Estimated by a model fitted to DFT

{"formula": "C2/c Pd5B2(100) on P63/mmc Mg(10-10)", "xc": "surrogate r2SCAN+rVV10", "W_sep [J/m^2]": 3}
{"formula": "Pm-3n V3Si(110) on P4/nmm LaCuOSe(102)", "xc": "surrogate r2SCAN+rVV10", "remark": "this method failed a lab check: work of separation", "W_sep [J/m^2]": 2.6}
{"formula": "F-43m SiGe(110)/Cmcm Gd3NbO7(100) interface", "xc": "surrogate r2SCAN+rVV10", "W_sep [J/m^2]": 1.4}
{"formula": "Fm-3m Au(111)/P4_2/n Nb3Si(100) interface", "xc": "surrogate r2SCAN+rVV10", "W_sep [J/m^2]": 3.4}
{"formula": "Fm-3m Ir(111)/R-3m Sr2NI(10-14) interface", "xc": "surrogate r2SCAN+rVV10", "remark": "this method failed a lab check: work of separation", "W_sep [J/m^2]": 1.8}
{"formula": "R-3m RbDyS2(10-14)/R-3m RbLuO2(10-14) interface", "xc": "surrogate r2SCAN+rVV10", "W_sep [J/m^2]": 0.8}
{"formula": "Fd-3m YIr2(100)/Cmce Ta3I7(001) interface", "xc": "surrogate r2SCAN+rVV10", "remark": "this method failed a lab check: work of separation", "W_sep [J/m^2]": 0.9}
{"formula": "Pbcn CaB2O4(001)/R-3m RbErS2(10-14) interface", "xc": "surrogate r2SCAN+rVV10", "W_sep [J/m^2]": 0.5}
{"formula": "Fm-3m MgS(100)/P2_1/c La2SiO5(100) interface", "xc": "surrogate r2SCAN+rVV10", "W_sep [J/m^2]": 1}
{"formula": "Imma NiFe2O4(100) [spinel (110)] on F-43m LiAlGe(110)", "xc": "surrogate r2SCAN+rVV10", "W_sep [J/m^2]": 2.4}
{"formula": "Sc(0001) on Ta-ended TaN(10−12) (tungsten carbide structure)", "xc": "surrogate r2SCAN+rVV10", "remark": "this method has passed no lab check, and failed one on pairs that react", "W_sep [J/m^2]": 3.4}
{"formula": "F-43m ZnTe(110) on R-3m RbSmO2(10-14)", "xc": "surrogate r2SCAN+rVV10", "W_sep [J/m^2]": 0.5}
{"formula": "R-3m B6P(01-12)/I4_1/amd BaCu2O2(100) interface", "xc": "surrogate r2SCAN+rVV10", "W_sep [J/m^2]": 2.5}
{"formula": "P-3m1 Co2AlSi2(01-11)/P2_1/c MoO2(010) interface", "xc": "surrogate r2SCAN+rVV10", "W_sep [J/m^2]": 1.7}
{"formula": "Fd-3m LuRh2(110) on Fd-3m HfMo2(110)", "xc": "surrogate r2SCAN+rVV10", "W_sep [J/m^2]": 5.7}
{"formula": "Pm-3m RuAl(100)/P4/nmm LaCuOSe(100) interface", "xc": "surrogate r2SCAN+rVV10", "remark": "this method failed a lab check: work of separation", "W_sep [J/m^2]": 2.4}
{"formula": "Fddd SrN6(011)/F-43m TiPtGe(110) interface", "xc": "surrogate r2SCAN+rVV10", "W_sep [J/m^2]": 1.2}
{"formula": "Fm-3m CoSi2(111)/Pnma SrZnO2(101) interface", "xc": "surrogate r2SCAN+rVV10", "remark": "this method failed a lab check: work of separation", "W_sep [J/m^2]": 1.3}
{"formula": "P4/nmm SnO(001)/P6_3mc InN(11-20) interface", "xc": "surrogate r2SCAN+rVV10", "W_sep [J/m^2]": 0.7}
{"formula": "Fd-3m ZrMo2(110)/Im-3m Na(100) interface", "xc": "surrogate r2SCAN+rVV10", "W_sep [J/m^2]": 1.3}
{"formula": "Fm-3m Ir(110)/Pnma Pd3B(001) interface", "xc": "surrogate r2SCAN+rVV10", "W_sep [J/m^2]": 4.1}
{"formula": "Fm-3m HoS(100)/Pna2_1 BiInO3(100) interface", "xc": "surrogate r2SCAN+rVV10", "remark": "this method failed a lab check: work of separation", "W_sep [J/m^2]": 2}
{"formula": "I4/m Nb5Se4(100)/Pnnm CaCl2(100) interface", "xc": "surrogate r2SCAN+rVV10", "remark": "this method failed a lab check: work of separation", "W_sep [J/m^2]": 0.3}
{"formula": "P63mc ZnS(0001)B on R-3m Sr2NBr(0001)", "xc": "surrogate r2SCAN+rVV10", "W_sep [J/m^2]": 0.3}
{"formula": "P-3m1 TiTe2(0001)/R-3m Ba3V2O8(0001) interface", "xc": "surrogate r2SCAN+rVV10", "remark": "this method failed a lab check: work of separation", "W_sep [J/m^2]": 0.3}
{"formula": "Pm-3m YZn(100)/Amm2 BaTiO3(100) interface", "xc": "surrogate r2SCAN+rVV10", "remark": "this method failed a lab check: work of separation", "W_sep [J/m^2]": 2.5}
{"formula": "I-4 Ni3P(110)/Fm-3m LaTe(100) interface", "xc": "surrogate r2SCAN+rVV10", "W_sep [J/m^2]": 1.8}
{"formula": "P4/mmm CoPt(101)/Pa-3 RuTe2(111) interface", "xc": "surrogate r2SCAN+rVV10", "remark": "this method failed a lab check: work of separation", "W_sep [J/m^2]": 2}
{"formula": "P2_1/c ZnAs2(100)/P-43m Cu3TaS4(100) interface", "xc": "surrogate r2SCAN+rVV10", "W_sep [J/m^2]": 0.6}
{"formula": "P2_12_12_1 BaSiO3(001)/I4/mmm Ca4As2O(001) interface", "xc": "surrogate r2SCAN+rVV10", "W_sep [J/m^2]": 1.1}
{"formula": "Pm-3m PrCd(111) on R-3m B13C2(0001)", "xc": "surrogate r2SCAN+rVV10", "W_sep [J/m^2]": 3.8}
{"formula": "I4/mmm In(001)/Pnma Mg2SiO4(100) interface", "xc": "surrogate r2SCAN+rVV10", "remark": "this method failed a lab check: work of separation", "W_sep [J/m^2]": 0.6}